Estimates for ideal, clean interfaces

ML-predicted r2SCAN+rVV10 gives Cs(100)/TiO(20-1) a work of separation of 0.63 J/m².
ML-predicted r2SCAN+rVV10 gives NbP(101)/NbC(100) a work of separation of 2.18 J/m².
ML-predicted r2SCAN+rVV10 predicts that TbHg(110)/MoC(10-10) has a work of separation of 3.35 J/m².
ML-predicted r2SCAN+rVV10 gives LaZn5(0001)/V3S(110) a work of separation of 2.61 J/m².
ML-predicted r2SCAN+rVV10 gives ZnAl2Se4(001)/Ba2NF(10-14) a work of separation of 1.57 J/m².
ML-predicted r2SCAN+rVV10 predicts that Ge4As2Te7(0001)/HfSe3(10-1) has a work of separation of 0.28 J/m².
ML-predicted r2SCAN+rVV10 predicts that NiB(111)/ThN(111) has a work of separation of 3.82 J/m².
ML-predicted r2SCAN+rVV10 predicts that SrZn2P2(0001)/MoO3(100) has a work of separation of 0.6 J/m².